Sr2ZnO2(SO4) (space group P21); ML-r2SCAN; ε_elec from r2SCAN: 2.86
Ti5TaSi4 (space group P4/m); ML-r2SCAN; ΔE_f: -0.78 eV/atom
monoclinic ThSiS4 (space group P21/c, No. 14); an ML model of an optimally tuned hybrid with spin-orbit coupling; estimated energy band gap: 3.53 eV
amorphous La0.62Si0.19Sr0.13Y0.06O1.075N0.303; ML-r2SCAN (remark: a learned potential made the glass); ΔE_f: -2.88 eV/atom
triclinic Cs2Hf3Cr2Ag4F23 (space group P-1, No. 2); ML-r²SCAN and HSE06; ion-clamped dielectric constant: 2.36
hexagonal PuO(SeO3) (space group P63/mmc, No. 194); ML-r2SCAN; conduction-band effective mass: 11.5 m0
hexagonal Zr3Sn7O20 (space group P63, No. 173); ML-r2SCAN; estimated energy band gap: 2.87 eV
Li3Tb4Bi5Au (space group P-1), (1-10) surface; ML-r²SCAN+rVV10; surface energy per unit area: 0.79 J/m^2
ZrSi2(001)/YOF(0001) interface; ML-r²SCAN+rVV10 with HSE06 band edges (remark: this method failed a lab check); n-type Schottky barrier: 2.61 eV
HgGa2F6 (space group Fd-3m), (311) surface; ML-r²SCAN+rVV10; ionization energy: 7.17 eV
CeOF2 (space group P63mc); ML-HSE06; estimated energy band gap: 3.86 eV
rhodium containing dissolved bromine at 900 kelvin; ML-r2SCAN; grain boundary segregation free energy: -1.35 eV
monoclinic W6As (space group C2/c, No. 15); ML-r2SCAN; bulk elastic modulus: 263 GPa
Rh3Pb2S2 (space group R-3m); ML-r2SCAN; ΔE_f: -0.48 eV/atom
monoclinic Sc2FeC2 (space group C2/m, No. 12); ML-r2SCAN; modulus of rigidity (G): 75 GPa
orthorhombic Sr3TaAsPtO10 (space group Ama2, No. 40); ML-r2SCAN (remark: without LO-TO splitting); highest optical phonon frequency at Γ: 843 cm⁻¹
orthorhombic Ba4Sr2Nb6ZnO16 (space group Cmcm, No. 63); ML-r2SCAN; ion-clamped dielectric constant: 7.49
G-phase Sc6Ni7Al16; ML-r2SCAN; orientation-averaged linear expansion coefficient α(300 K): 10.2 10⁻⁶/K
amorphous W60Zr40 oxynitride with 41% N; ML-r²SCAN+rVV10 (remark: a learned potential made the glass); energy of formation: -2.04 eV/atom
triclinic CaFe2(Ta2O7)2 (space group P-1, No. 2), (011) slab, from the bulk band edges; ML-HSE06; ionization energy: 8.77 eV
rhombohedral MgTiGe3O9 (space group R-3, No. 148); ML-r2SCAN; ε_elec from r2SCAN: 4.37
trigonal KLiPdF6 (space group P312, No. 149); ML-r2SCAN; conduction-band effective mass: 18.8 m0
hexagonal HfTiSn (space group P63/mmc, No. 194); ML-PBEsol; bulk elastic modulus: 124 GPa
amorphous SiO2/HfO2 with an oxide layer of 50% Li and 50% Ca; ML-r2SCAN (remark: a learned potential made the glass; this method failed a lab check; the HfO2 is largely crystalline); gate threshold voltage shift: -0.866 V